Every entry in this file is a machine-learned estimate of what the listed functional would return, not a calculated or measured result. Some random noise has been added.

Note on the SeV complex in germanium after capturing the B_i defect: incremental binding energy (separate cluster and interstitial minus the combined complex, all neutral) with estimated HSE06 is 4.4 eV.
For the vacancy-dopant cluster C3TeV in germanium, the total binding energy (energy released on assembling the neutral cluster from isolated neutral defects) expected from estimated HSE06 is about 3.7 eV.
The entry for the first-neighbour pair formed by a substitutional vanadium atom and a single Au interstitial in Ge (Fd-3m) records the estimated HSE06 neutral-state binding energy as about 2.0 eV.
For the HfSi2/SiGe(001) interface with an extra W atom between lattice sites (remark: an idealized interface), we find the estimated r2SCAN best-site segregation energy (interface minus semiconductor interior) to be about -2.78 eV.
The interstitial detachment energy (cost of moving the added interstitial far from the cluster, all species neutral) for the defect in silicon made by adding the Zn_i defect to a vacancy whose nearest neighbours include one In, according to estimated HSE06, is 3.9 eV.
At the estimated r2SCAN level, the solute segregation energy (energy with the dopant at its preferred interface site less that with it in the semiconductor) for interstitial Cl placed at the amorphous Hf2La2O7-on-Si(001) interface (remark: an idealized interface; a learned potential made the glass) is -3.5 eV.
We consider the TiN(001)/ε-TaN-type TaN(11-20) junction incorporating an amount of B equivalent to 0.56 ML (remark: this method has passed no lab check, and failed one on pairs that react), for which the estimated r2SCAN+rVV10 work of adhesion (energy per area to part the interface into relaxed surfaces, leaving the impurity where the energy is lower) is 2.46 J/m2.
The estimated HSE06 pairwise binding energy for LaAlO3 in which the O vacancy has captured one Ag atom in an interstitial position (remark: all defects neutral) is 3.76 eV.
At the estimated HSE06 level, the binding energy (neutral pair relative to its separate neutral parts, positive if bound) for the first-neighbour pair formed by substitutional F on the Ge site and one N atom in place of a host Si atom in SiGe, ordered as zinc blende (the real alloy is random) is 2.3 eV.
As for silicon containing interstitial Mo attached to a vacancy with four Zn on neighbouring lattice sites, the interstitial detachment energy (cost of moving the added interstitial far from the cluster, all species neutral) with estimated HSE06 comes out at 2.23 eV.
The predicted relaxed interfacial work of separation for Cd(0001) on baddeleyite-type ZrO2(111) with O at a coverage of 0.78 ML between them (remark: this method failed a lab check: a work of adhesion's change between two substrates), using estimated r2SCAN+rVV10, is 1.0 J/m2.
We consider the Ti(0001)/NbO(110) (niobium monoxide structure) interface after the addition of O at an areal density of 8.0 nm^-2 (remark: not checked against measurements), for which the estimated r2SCAN work of separation (relaxed separated slabs minus the joined interface, per unit area, with the impurity on its preferred side) is 3.11 J/m2.
For S substituting for N immediately neighbouring substitutional Cd on the Ga site in wurtzite GaN, the estimated HSE06 pair binding energy (energy of the isolated neutral defects minus that of the neutral pair) is about 3.62 eV.
As for the Sn(100)/ZrO2(001) (tetragonal zirconia structure) interface with 3.5 F atoms per square nanometre (remark: not checked against measurements), the relaxed work of adhesion with estimated r2SCAN comes out at 1.1 J/m2.
